Crystal & Symmetry & System & Theory & RPBE-calculated hydrogen adsorption energy ΔE_H* [eV] \\
\hline
Ni3In7 & C2/m & (51-1) surface & ML-RPBE & -0.08 \\